Surrogate-model predictions

| crystal | method | remark | work of separation [J m⁻²] |
|---|---|---|---|
| Cmcm Hf3AlN(021) on Fm-3m RbBr(100) | ML-predicted r²SCAN+rVV10 | this method failed a lab check: work of separation | 0.5 |
| Cmcm HfSi$_2$ (021) on Fm$\bar{3}$m Au (100) | ML-predicted r²SCAN+rVV10 | - | 2.6 |
| Pm$\bar{3}$m YPt$_3$ (111) on R$\bar{3}$m Y$_2$C (0001) | ML-predicted r²SCAN+rVV10 | - | 3.5 |
| Fd-3m Ge(110) on Pm-3m KMgH3(110) | ML-predicted r²SCAN+rVV10 | - | 1.3 |
| P$\bar{6}$2m NaO (0001) on P6$_3$mc AlN (0001)A | ML-predicted r²SCAN+rVV10 | - | 1.7 |
| Fm$\bar{3}$m HfN (100) on P4/nmm PbClF (001) | ML-predicted r²SCAN+rVV10 | this method failed a lab check: work of separation | 1.1 |
| I4/mmm Pt$_2$Si (100) on C2/c Ba$_2$ZnO$_3$ (001) | ML-predicted r²SCAN+rVV10 | this method failed a lab check: work of separation | 1.5 |
| Pnma PdSi (011) on Fm$\bar{3}$m NdTe (100) | ML-predicted r²SCAN+rVV10 | - | 1.5 |